Estimated by a model fitted to DFT

ML-r2SCAN+rVV10 run on orthorhombic Ni2Si (001)/rhombohedral BaGeF6 (01-12) (remark: this method failed a lab check: work of separation) finished: work of separation = 0.79 J/m²